Ni$_{3}$SeSi$_{4}$Sm$_{2}$ in Cmcm by ML-r2SCAN => Drude plasma frequency 3.8 eV
Cu$_{2}$In$_{2}$Zn in P-3m1 by ML-r2SCAN => Drude plasma frequency 6.5 eV
La2SnSb in R-3m by ML-r2SCAN => Drude plasma frequency 2.9 eV
Ag$_{6}$Al$_{2}$Ca in P4/mmm by ML-r2SCAN => Drude plasma frequency 6.0 eV
GaPd6Sn2 in C2/m by ML-r2SCAN => Drude plasma frequency 5.7 eV
Bi$_{3}$Pd in P2$_{1}$/m by ML-r2SCAN+rVV10 => Drude plasma frequency 4.5 eV
AgBiIn$_{5}$ in P4/mmm by ML-r2SCAN => Drude plasma frequency 6.9 eV
Ba5Ni in C2/m by ML-r2SCAN => Drude plasma frequency 1.7 eV
Cr$_{3}$Ni$_{3}$Te$_{10}$Tl$_{2}$ in R-3 by ML-r2SCAN+rVV10, from the Fermi surface => directionally averaged Drude plasma energy 1.9 eV
LiZn2Ga in Pmmn by ML-r2SCAN => Drude plasma frequency 6.2 eV
GaSn$_{3}$Sr$_{4}$ in R-3m by ML-r2SCAN => Drude plasma frequency 3.6 eV
AgLa$_{2}$Sr in Cmcm by ML-r2SCAN => Drude plasma frequency 2.1 eV
CuFeRh$_{2}$ in P4/mmm by ML-r2SCAN => Drude plasma frequency 5.4 eV
CoIr$_{4}$Si$_{5}$ in P4$_{2}$/n by ML-r2SCAN => Drude plasma frequency 3.1 eV
MgRu5Ti4 in P4/mmm by ML-r2SCAN => Drude plasma frequency 4.8 eV
Fe$_{3}$NiP$_{8}$ in P2/m by ML-r2SCAN => Drude plasma frequency 2.2 eV
Al$_{9}$CaSc$_{2}$ in R-3m by ML-r2SCAN => Drude plasma frequency 4.0 eV
Al$_{27}$Bi$_{6}$Cu$_{2}$Y$_{5}$ in C2/m by ML-r2SCAN => Drude plasma frequency 3.7 eV
C$_{3}$LaScTc$_{2}$ in Cm by ML-r2SCAN => Drude plasma frequency 2.6 eV
Cs2BaIn2P8Pd6 in I4/mmm by ML-r2SCAN => Drude plasma frequency 3.3 eV
NiPd3Pt4 in C2/m by ML-r2SCAN => Drude plasma frequency 5.5 eV
Ge$_{14}$Pt$_{17}$Rh$_{2}$ in I-43m by ML-r2SCAN => Drude plasma frequency 2.7 eV
Al6Co2Cu3Ni15 in Pmm2 by ML-r2SCAN => Drude plasma frequency 3.7 eV
Cu$_{9}$SrTi$_{3}$ in C2/m by ML-r2SCAN => Drude plasma frequency 2.6 eV
TiTaNbW in F-43m by ML-r2SCAN => Drude plasma frequency 6.4 eV
GdIn2F4 in I4/mmm by ML-r2SCAN => Drude plasma frequency 3.3 eV
Ni$_{3}$Sr$_{4}$ in R-3 by ML-r2SCAN => Drude plasma frequency 1.9 eV
Li5Sn2 in R-3m by ML-r2SCAN => Drude plasma frequency 4.3 eV
Cu$_{3}$La$_{2}$Ti$_{5}$ in Ibam by ML-r2SCAN => Drude plasma frequency 2.0 eV
La$_{6}$PtSn$_{2}$ in Fm-3m by ML-r2SCAN => Drude plasma frequency 2.4 eV
Hf$_{10}$PtSb$_{5}$ in I422 by ML-r2SCAN => Drude plasma frequency 2.5 eV
CaMnPdCo2 in I-4m2 by ML-r2SCAN => Drude plasma frequency 3.5 eV